These calculated values have been blurred a little, so none is exact

We ran approximate HSE06 hybrid DFT on Mg on Si's site next to P on C's site in 4H-SiC (P63mc) and found that its (1+/0) CTL above the VBM is 0.5 eV.
We ran approximate HSE06 hybrid DFT on interstitial hydrogen paired with oxygen-site nitrogen (H_i–N_O) in polar orthorhombic hafnium oxide (Pca2_1, no. 29) and found that its pair binding energy (neutral defects, energy released on pairing) is 5.11 eV.
When aluminum-site titanium paired with aluminum-site germanium (Ti_Al–Ge_Al) in sapphire (alumina) is calculated with approximate HSE06 hybrid DFT, the pair binding energy (E_F = E_v + E_g/2, energy released on pairing) is 0.46 eV.
When arsenic-site oxygen paired with arsenic on the gallium site (O_As–As_Ga) in ZB gallium arsenide is calculated with approximate HSE06 hybrid DFT (remark: the host may rearrange around O_As(-1)), the pair binding energy (As_Ga^0 + O_As^1- → (As_Ga-O_As)^1-, energy released on pairing) is 1.5 eV.